- monolayer Bi2Te3 on VS2: ML-r2SCAN+rVV10 with HSE06 band edges (remark: this method failed a lab check) Schottky barrier Φ_n 0.26 eV
- monolayer PbI2 on Ti2CCl2: ML-r2SCAN+rVV10 with HSE06 band edges (remark: this method failed a lab check) Schottky barrier Φ_n 0.56 eV
- monolayer MoSe2 on PtTe2: ML-r2SCAN+rVV10 with HSE06 band edges (remark: this method failed a lab check) Schottky barrier Φ_n 0.62 eV
- monolayer HfS2 on Co(0001): ML-r2SCAN+rVV10 with HSE06 band edges (remark: this method failed a lab check) Schottky barrier Φ_n 0.30 eV
- monolayer MoSSe (Se side down) on As(01-12): ML-r2SCAN+rVV10 with HSE06 band edges (remark: this method failed a lab check) Schottky barrier Φ_n 0.83 eV
- ML bismuth oxyiodide in contact with tantalum diselenide: ML-r2SCAN+rVV10 with HSE06 band edges (remark: this method failed a lab check) Schottky barrier Φ_n 0.76 eV
- ML zirconium disulfide in contact with arsenic(01-12): ML-r2SCAN+rVV10 with HSE06 band edges (remark: this method failed a lab check) Schottky barrier Φ_n 0.27 eV
- ML bismuth oxychloride in contact with nickel monoaluminide (110): ML-r2SCAN+rVV10 with HSE06 band edges (remark: this method failed a lab check) Schottky barrier Φ_n -0.01 eV